# A fitted model's guesses for possibly hypothetical materials (not simulated directly)

At the ML-HSE06 + spin-orbit coupling level, InAlAs (In fraction 0.375)/In$_{0.375}$Ga$_{0.625}$As$_{0.75}$Sb$_{0.25}$, (001) orientation, at the in-plane lattice constant of InP (remark: this method failed a lab check) shows a valence band offset ΔE$_{v}$ (positive if lower in In$_{0.375}$Ga$_{0.625}$As$_{0.75}$Sb$_{0.25}$) of -0.58 eV.
At the ML-DFT-HSE06 level, Ca2Bi2(PO4)3Cl (Cm) shows an electronic contribution to the dielectric constant of 3.26.